Machine-learning estimates, not calculations

We ran ML-HSE on a pair made of a substitutional Te atom and the Cr interstitial (Te_Si–Cr_i) in Si-I and found that its pairing energy (Te_Si^{•} + Cr_i^{•} -> (Te_Si–Cr_i)^{••}, positive if bound) is 0.17 eV.